Bi$_{2}$Te$_{3}$ (0001) [R-3m]/Th$_{2}$N$_{2}$Te (101) [I4/mmm] heterostructure, coincidence cell 2 by ML-r2SCAN+rVV10 with HSE06 band edges => valence offset (film less substrate) -1.14 eV
monoclinic Na$_{4}$BaP$_{2}$ (#4), O$_{P}$ by ML-HSE06 (remark: further charges may be stable) => transition level above valence band (0/-1) 1.56 eV
monoclinic FrKZrBr$_{4}$Cl$_{2}$ (#8) by ML-r2SCAN+rVV10 => hole mass 2.63 m_e
LiLa2Si2B6N11 (Cmc21) by ML-r2SCAN, quasi-harmonic to first order => mean linear thermal expansion at 300 K by r2SCAN 4.6 10⁻⁶/K
1L WS$_{2}$ contacted by Td-MoTe$_{2}$ by ML-r2SCAN+rVV10 with HSE06 band edges (remark: this method failed a lab check) => electron barrier 0.95 eV
Sb(0001) on Sc2Si2O7(110) (thortveitite structure) by ML-r2SCAN+rVV10 with HSE06 band edges => electron barrier 2.29 eV
bilayer Ti2PSe2 by ML-r2SCAN+rVV10 (remark: this method failed a lab check) => work of separation 0.374 J/m²
tetragonal Sc$_{4}$Cu$_{3}$Al (#123) by ML-r2SCAN => formation energy -0.31 eV per atom
Si/Al0.1875Ga0.8125As on GaAs(001) by ML-HSE06 with spin–orbit coupling (remark: this method failed a lab check) => electron barrier from the first layer into the second 0.72 eV
BaCaScZn2Ag5 (P4/mmm) by ML-r2SCAN => formation energy -0.21 eV per atom
triclinic Ba$_{4}$Ti$_{4}$O$_{11}$ (#1), at 300 K by ML-r2SCAN => isotopically pure lattice thermal conductivity 3.5 W/(m K)
tetragonal Na$_{5}$CoO$_{2}$Se (#82) by ML-r2SCAN+U => bulk modulus 36.1 GPa
amorphous Co$_{0.74}$P$_{0.17}$Ta$_{0.09}$ by ML-r2SCAN (remark: a learned potential made the glass) => density 9.51 g/cm³
Al(111) on La2SiO5(100) (X1 oxyorthosilicate structure) by ML-r2SCAN+rVV10 (remark: this method failed a lab check) => work of separation 0.99 J/m²
a-Si$_{0.9}$B$_{0.1}$O$_{1.19}$N$_{0.51}$ deposited on GaN by ML-r2SCAN with hybrid band edges (remark: a learned potential made the glass; this method failed a lab check) => electron barrier 3.55 eV
cadmium in titanium at 750 K by ML-r2SCAN => free energy of segregation to grain boundaries -0.26 eV
monolayer α-In2Se3 (octahedral In down) on Td-WTe2 by ML-r2SCAN+rVV10 => unrelaxed work of separation 0.27 J/m²
La (111)–MgTiO$_{3}$ (0001) interface by ML-r2SCAN+rVV10 (remark: this method failed a lab check) => work of separation 1.97 J/m²
Sr4LaO(AlO3)3 (Cm) by ML-r2SCAN => static dielectric constant 17.3
monoclinic Al$_{3}$Cu$_{3}$AgBiS$_{8}$ (#4), temperature: 300 by ML-r2SCAN => mean lattice thermal conductivity with one isotope of each element at 300 K by the Boltzmann equation in r2SCAN 1.09 W/(m K)
cubic Y$_{6}$Sn$_{2}$C (#225) by ML-r2SCAN => shear modulus 37.3 GPa
orthorhombic Ho$_{2}$Mg$_{3}$Ni$_{2}$ (#65) by ML-r2SCAN => formation energy -0.27 eV per atom
amorphous Sb67Al33 oxide by ML-r2SCAN (remark: a learned potential made the glass) => formation energy -2.17 eV/atom
monoclinic La$_{2}$CdO$_{4}$ (#12) by ML-HSE06 => predicted band gap 3.78 eV